Q: What does ML-r²SCAN with HSE06's shift give for Al0.95Si0.05O0.96N0.37 glass (remark: a learned potential made the glass; this method failed a lab check)?
A: The predicted Tauc gap is 4.7 eV.

Task: estimate the ML-r²SCAN+rVV10 with HSE06 band edges result for the cubic NdCd(100)/tetragonal BaTiO3(100) interface (remark: this method failed a lab check; 4f levels left out).
Answer: electron barrier 0.0 eV

Task: estimate the ML-r2SCAN meta-GGA result for glassy Ni71Zr23C6 (at.%) (remark: a learned potential made the glass).
Answer: formation energy -0.2 eV/atom

Task: estimate the ML-HSE06 hybrid DFT result for a germanium antisite on the gallium site (GeGa) in tetragonal MgGa2GeN4 (I-42m, tetragonal) (remark: further charges may be stable).
Answer: transition level above valence band (+1/0) 3.5 eV